Machine-learning estimates, not calculations

According to estimated r2SCAN+rVV10, Zn(0001) on BaO-ended BaSnO3(001) (cubic perovskite structure) (remark: this method failed a lab check: a work of adhesion's change between two substrates) has a work of separation of 0.86 J/m².
At the estimated r2SCAN+rVV10 level, a film of TiB (101) on Nb3Sn (100) shows a work of separation of 4.21 J/m².
According to estimated r2SCAN+rVV10, a film of YbSi2 (10-11) on Ti2InN (0001) has a work of separation of 3.53 J/m².
At the estimated r2SCAN+rVV10 level, a film of MoSe2 (0001) on SrSnO3 (001) shows a work of separation of 0.41 J/m².